Task: estimate the ML-DD-RSH-CAM result for O<sub>i</sub> in silicon(IV) oxide in P3<sub>1</sub>21 (remark: further charges may be stable).
Answer: trap level E<sub>t</sub> − E<sub>v</sub> (0/−) 6.31 eV

Task: estimate the ML-DD-RSH-CAM result for Ni<sub>In</sub> in AgIn<sub>2</sub>PSe<sub>2</sub> in I-4m2 (remark: further charges may be stable).
Answer: trap level E<sub>t</sub> − E<sub>v</sub> (0/−) 0.27 eV

Task: estimate the ML-HSE06 result for Cu vacancy in LaCuCdAs2 in P3m1 (remark: further charges may be stable).
Answer: trap level E<sub>t</sub> − E<sub>v</sub> (0/−) 0.00 eV

Q: What does ML-HSE06 give for N on O's site in Li2TeVO4 in P1 (remark: further charges may be stable)?
A: The trap level E<sub>t</sub> − E<sub>v</sub> (0/−) is 0.86 eV.

Q: What does ML-r²SCAN give for Fe<sub>Sc</sub> in scandium sesquioxide in Ia-3 (remark: further charges may be stable)?
A: The trap level E<sub>t</sub> − E<sub>v</sub> (0/−) is 3.49 eV.

Q: What does ML-DD-RSH-CAM give for Ga<sub>Ca</sub> in Ca<sub>3</sub>Ga<sub>2</sub>P<sub>4</sub> in C2/c (remark: further charges may be stable)?
A: The trap level E<sub>t</sub> − E<sub>v</sub> (0/−) is 0.70 eV.

Q: What does ML-r²SCAN with HSE06 band edges give for F on O's site in NaNdW2O8 in I-4m2 (remark: further charges may be stable; 4f levels left out)?
A: The trap level E<sub>t</sub> − E<sub>v</sub> (0/−) is 5.26 eV.

Task: estimate the ML-HSE06 result for F<sub>O</sub> in FeO<sub>4</sub>ScZn in R3m (remark: further charges may be stable).
Answer: trap level E<sub>t</sub> − E<sub>v</sub> (0/−) 3.41 eV

Q: What does ML-DD-RSH-CAM give for Sn<sub>Bi</sub> in BiLaS<sub>3</sub> in P2<sub>1</sub>/c (remark: further charges may be stable)?
A: The trap level E<sub>t</sub> − E<sub>v</sub> (0/−) is 1.02 eV.

Task: estimate the ML-HSE06 result for Tc<sub>Ba</sub> in Al<sub>3</sub>Ba<sub>6</sub>N<sub>11</sub>Ti<sub>3</sub> in P-1 (remark: further charges may be stable).
Answer: trap level E<sub>t</sub> − E<sub>v</sub> (0/−) 2.31 eV

Task: estimate the ML-r²SCAN with HSE06 band edges result for P<sub>Se</sub> in ordered ZnSe<sub>0.25</sub>S<sub>0.75</sub> in R3m (remark: further charges may be stable).
Answer: trap level E<sub>t</sub> − E<sub>v</sub> (0/−) 0.56 eV

Task: estimate the ML-HSE06 result for N vacancy in C18H19N in C2 (remark: further charges may be stable).
Answer: trap level E<sub>t</sub> − E<sub>v</sub> (0/−) 4.01 eV

Task: estimate the ML-HSE06 result for Sb<sub>Te</sub> in O<sub>12</sub>TeY<sub>6</sub> in R-3 (remark: further charges may be stable).
Answer: trap level E<sub>t</sub> − E<sub>v</sub> (0/−) 0.63 eV

Task: estimate the ML-r²SCAN+rVV10 with HSE06 band edges result for v<sub>O</sub> in molybdenum(IV) oxide in R3m (remark: further charges may be stable).
Answer: trap level E<sub>t</sub> − E<sub>v</sub> (0/−) 1.13 eV

Q: What does ML-r²SCAN+rVV10 with HSE06 band edges give for S<sub>Au</sub> in AuS<sub>3</sub>Ta in Pnma (remark: further charges may be stable)?
A: The trap level E<sub>t</sub> − E<sub>v</sub> (0/−) is 0.68 eV.

Q: What does ML-r²SCAN with HSE06 band edges give for Y<sub>Cs</sub> in Cs<sub>3</sub>F<sub>7</sub>Ti in P4/mbm (remark: further charges may be stable)?
A: The trap level E<sub>t</sub> − E<sub>v</sub> (0/−) is 5.35 eV.

Q: What does ML-r²SCAN+rVV10 with HSE06 band edges give for Mg<sub>Al</sub> in AlSbTeZn in R3m (remark: further charges may be stable)?
A: The trap level E<sub>t</sub> − E<sub>v</sub> (0/−) is 0.03 eV.

Q: What does ML-DD-RSH-CAM give for N<sub>O</sub> in monoclinic double perovskite InNbO<sub>6</sub>Sr<sub>2</sub> (remark: further charges may be stable)?
A: The trap level E<sub>t</sub> − E<sub>v</sub> (0/−) is 2.86 eV.

Q: What does ML-HSE06 give for C on Sb's site in Ga2InSb3 in I-4m2 (remark: further charges may be stable)?
A: The trap level E<sub>t</sub> − E<sub>v</sub> (0/−) is 0.01 eV.

Task: estimate the ML-r²SCAN with HSE06 band edges result for Si on Ga's site in Sr6Y2Ga4O15 in C2 (remark: further charges may be stable).
Answer: trap level E<sub>t</sub> − E<sub>v</sub> (0/−) 4.87 eV

Task: estimate the ML-HSE06 result for Pd<sub>Te</sub> in indium(II) telluride in P6<sub>3</sub>/mmc (remark: further charges may be stable).
Answer: trap level E<sub>t</sub> − E<sub>v</sub> (0/−) 0.40 eV

Q: What does ML-HSE06 give for La<sub>Ba</sub> in AsBBa<sub>3</sub>O<sub>3</sub> in P6<sub>3</sub>/mmc (remark: further charges may be stable)?
A: The trap level E<sub>t</sub> − E<sub>v</sub> (0/−) is 2.35 eV.

Q: What does ML-DD-RSH-CAM give for Cl on O's site in YScO2(O2) in Cm (remark: further charges may be stable)?
A: The trap level E<sub>t</sub> − E<sub>v</sub> (0/−) is 3.59 eV.

Q: What does ML-r²SCAN with HSE06 band edges give for v<sub>Sb</sub> in As<sub>3</sub>Ca<sub>3</sub>Mg<sub>3</sub>Sb<sub>2</sub>Y in P2<sub>1</sub> (remark: further charges may be stable)?
A: The trap level E<sub>t</sub> − E<sub>v</sub> (0/−) is 1.30 eV.

Task: estimate the ML-DD-RSH-CAM result for Al<sub>Ge</sub> in Ca<sub>3</sub>Ge<sub>4</sub> in P6<sub>3</sub>/m (remark: further charges may be stable).
Answer: trap level E<sub>t</sub> − E<sub>v</sub> (0/−) 0.32 eV

Q: What does ML-r²SCAN+rVV10 with HSE06 band edges give for N<sub>Te</sub> in stannous telluride in Pnma (remark: further charges may be stable)?
A: The trap level E<sub>t</sub> − E<sub>v</sub> (0/−) is 0.00 eV.

Task: estimate the ML-DD-RSH-CAM result for H<sub>i</sub> in scandium orthoniobate in Pnc2 (remark: further charges may be stable).
Answer: trap level E<sub>t</sub> − E<sub>v</sub> (0/−) 5.44 eV

Q: What does ML-r²SCAN+rVV10 with HSE06 band edges give for Sn<sub>Sb</sub> in ordered GaSb<sub>0.75</sub>As<sub>0.25</sub> in P-43m (remark: further charges may be stable)?
A: The trap level E<sub>t</sub> − E<sub>v</sub> (0/−) is 0.00 eV.

Q: What does ML-r²SCAN with HSE06 band edges give for F<sub>O</sub> in yttrium aluminium borate in R32 (remark: further charges may be stable)?
A: The trap level E<sub>t</sub> − E<sub>v</sub> (0/−) is 5.93 eV.

Q: What does ML-HSE06 give for N<sub>S</sub> in strontium thioindate in Fddd (remark: further charges may be stable)?
A: The trap level E<sub>t</sub> − E<sub>v</sub> (0/−) is 1.23 eV.

Q: What does ML-HSE06 give for As on S's site in HgAs2S4 in P21/c (remark: further charges may be stable)?
A: The trap level E<sub>t</sub> − E<sub>v</sub> (0/−) is 1.05 eV.

Q: What does ML-DD-RSH-CAM give for v<sub>S</sub> in germanium disulphide in P2<sub>1</sub>/c (remark: further charges may be stable)?
A: The trap level E<sub>t</sub> − E<sub>v</sub> (0/−) is 3.48 eV.